Rough figures, taken from calculations and perturbed at random

formula & symmetry & case & theory & remark & result \\
\hline
wurtzite AlN & P63mc & N vacancy & approximate HSE06 & - & location of ε(-1/-2) above the valence band edge 5.06 eV \\
Hf0.5Zr0.5O2 in hafnia's polar orthorhombic form, with Hf and Zr in alternate (001) planes & - & empty Zr lattice site with the Ta-on-Hf substitution as its nearest neighbour & approximate HSE06 & Ta_Hf–v_Zr(+1) can rearrange into a lower defect; the host may rearrange around Ta_Hf–v_Zr(+1); the host may rearrange around Ta_Hf–v_Zr(0); Ta_Hf–v_Zr can rearrange into a lower defect & energy of the +1/0 transition above the valence band top 1.05 eV \\
tetragonal rutile SnO2 & - & first-neighbour pair formed by the Ga_Sn substitutional defect and the Zn-on-Sn substitution & approximate HSE06 & - & thermodynamic charge transition level (-2/-3) from the valence band 1.58 eV \\
α-Al2O3 & - & nearest-neighbor pair of substitutional Hf on the Al sublattice and C substituting for O & approximate HSE06 & C_O–Hf_Al(+5) may not be converged; C_O–Hf_Al(+4) may not be converged; the host may rearrange around C_O–Hf_Al(+4); the host may rearrange around C_O–Hf_Al(+5) & position of the +5/+4 level above the VBM 0.79 eV \\
polar orthorhombic HfO2 & Pca21 & nearest-neighbor pair of a zirconium atom occupying a hafnium site and tantalum replacing a hafnium atom & approximate HSE06 & - & -1/-3 level relative to the VBM 5.34 eV \\
4H-SiC & - & interstitial N atom with one H atom in an interstitial position as its nearest neighbour & approximate HSE06 & - & ε(+1/0) referenced to the valence band edge 0.81 eV \\